Estimated by a model fitted to DFT

trigonal Si<sub>3</sub>N<sub>4</sub>(10-10) on top of perovskite PrScO<sub>3</sub>(100) by surrogate r2SCAN+rVV10 => W<sub>sep</sub> 3.1 J/m²
bcc W(110) on top of monoclinic BiO<sub>2</sub>(100) by surrogate r2SCAN+rVV10 (remark: this method failed a lab check: work of separation) => W<sub>sep</sub> 3.9 J/m²
Cr(110) on top of MgWO<sub>4</sub>(010) by surrogate r2SCAN+rVV10 (remark: this method failed a lab check: a work of adhesion's change between two substrates) => W<sub>sep</sub> 1.5 J/m²
monoclinic TaSe<sub>3</sub>(001) on top of cubic AlP(110) by surrogate r2SCAN+rVV10 (remark: this method failed a lab check: work of separation) => W<sub>sep</sub> 0.5 J/m²
cubic PtAl(111) on top of cubic LaB<sub>6</sub>(111) by surrogate r2SCAN+rVV10 => W<sub>sep</sub> 2.3 J/m²
P63/mmc Co(0001) on Fm-3m Rb2O(111) by surrogate r2SCAN+rVV10 (remark: this method failed a lab check: work of separation) => W<sub>sep</sub> 0.7 J/m²
L12 NbIr<sub>3</sub>(111) on top of antifluorite Na<sub>2</sub>O(110) by surrogate r2SCAN+rVV10 (remark: this method failed a lab check: work of separation) => W<sub>sep</sub> 1.6 J/m²
bcc Cr(100) on top of tetragonal MoO<sub>2</sub>(101) by surrogate r2SCAN+rVV10 => W<sub>sep</sub> 2.7 J/m²